Machine-learning estimates, not calculations

surrogate r²SCAN+rVV10 run on Pm-3m YB6(110) on P4132 Mo3Al2C(110) finished: work of separation = 3.9 J m⁻²
surrogate r²SCAN+rVV10 run on SiO2(110) [I-42d] on BaSiF6(10-10) finished: work of separation = 1.3 J m⁻²
surrogate r²SCAN+rVV10 run on Fm-3m LiBr(100) on Cmce BaB2Se6(001) finished: work of separation = 0.2 J m⁻²
surrogate r²SCAN+rVV10 run on V3Sn(100) on Sr3SiO(010) (remark: this method failed a lab check: work of separation) finished: work of separation = 1.9 J m⁻²
surrogate r²SCAN+rVV10 run on Ta2GaC(0001) on Ba3TiS5(001) (remark: this method failed a lab check: work of separation) finished: work of separation = 1.5 J m⁻²
surrogate r²SCAN+rVV10 run on cubic GeTe(111) on Ag5SbS4(110) finished: work of separation = 0.7 J m⁻²
surrogate r²SCAN+rVV10 run on V3Sn(100) on Ir(111) finished: work of separation = 4.8 J m⁻²
surrogate r²SCAN+rVV10 run on Fddd TiGe2(111) on P63/mmc Pt2Si3(10-10) finished: work of separation = 1.8 J m⁻²